# A fitted model's guesses for real and hypothetical materials (not first-principles results)

Crystal	Functional	Remark	Work of separation [J/m²]
tetragonal TaAs(103) on top of hexagonal Nb₃Se₄(10-10)	ML-r²SCAN+rVV10	this method failed a lab check	1.28